Estimates from a network trained on simulations for materials that may not exist (not simulated directly).

At the ML-r2SCAN+rVV10 level, orthorhombic Al1 Ge1 P1 Si1 [Pmm2, no. 25] shows a heat of formation of -0.27 eV per atom.